About these data: all values are estimated by a machine-learned model of the named method and are neither calculated nor measured. Some random noise has been added.

Density functional theory with ML-DFT-HSE06 puts the incremental interstitial binding energy for an interstitial W atom trapped by a dopant-vacancy complex of composition N4V in diamond cubic elemental silicon (remark: all defects neutral) at -0.1 eV.
With the ML-DFT-HSE06 functional, the binding energy (positive means attraction) for neutral pair from neutral constituents for a selenium-for-silicon substitution paired with a nickel interstitial (Se_Si–Ni_i) in zinc-blende SiGe (chemically ordered alloy) works out to 0.64 eV.
For a system consisting of a vacancy with one C and one Al on neighbouring lattice sites in diamond cubic Si, the ML-DFT-HSE06 total neutral-cluster binding energy is 1.91 eV.
Density functional theory with ML-DFT-HSE06 puts the binding energy of the complex (neutral pair from neutral constituents, positive means attraction) for the cobalt-oxygen pair (CoSi–OSi) in zinc-blende SiGe (atomically ordered alloy) at about 1.11 eV.
When Na on Si's site next to Zr on Ge's site in zinc-blende SiGe (F-43m, an ordered alloy) is treated with ML-DFT-HSE06, the binding energy (positive if they attract) (between neutral defects) is about 2.64 eV.
